Machine-learning estimates, not calculations

Crystal	Symmetry	Case	Method	Result
monoclinic HfO2	P21/c	Ca-P pair (CaHf–PHf)	estimated HSE06	binding energy E_b (Ca_Hf^2- + P_Hf^- → (Ca_Hf–P_Hf)^3-, energy released on pairing) 0.1 eV
rutile SnO2	P42/mnm	C-S pair (CO–SO)	estimated HSE06	binding energy E_b (neutral pair from neutral constituents, energy released on pairing) 1.26 eV